Compound, Theory, Remark, n-type Schottky barrier height [eV]
P6_3/mmc TaS2(0001) contact on P-3m1 CaMg2Bi2(0001), ML-r2SCAN+rVV10 with HSE06 band edges, this method failed a lab check, 1.12
I4/mmm NbGa3(112) contact on F-43m ZnSe(110), ML-r2SCAN+rVV10 with HSE06 band edges, this method failed a lab check, 0.79
Fd-3m LaMg2(111) on Pmn21 Cu2CdGeS4(110), ML-r2SCAN+rVV10 with HSE06 band edges, this method failed a lab check, 0.41
"R-3c Zr3O(0001) contact on P-3m1 BaMg2As2(0001), coincidence cell 2", ML-r2SCAN+rVV10 with HSE06 band edges, this method failed a lab check, 0.13
Fm-3m NdS(100) contact on R-3m Sr3V2O8(0001), ML-r2SCAN+rVV10 with HSE06 band edges, this method failed a lab check; 4f levels left out, 0.40
P63/mmc CuS(0001) on F-43m ZnS(110), ML-r2SCAN+rVV10 with HSE06 band edges, this method failed a lab check, 1.31
"P-6m2 WC(11-20) contact on Fm-3m K2Pt(110), coincidence cell 2", ML-r2SCAN+rVV10 with HSE06 band edges, this method failed a lab check, 0.27
Pnma Ru4Si3(001) contact on P-3m1 BaMg2As2(0001), ML-r2SCAN+rVV10 with HSE06 band edges, this method failed a lab check, 0.54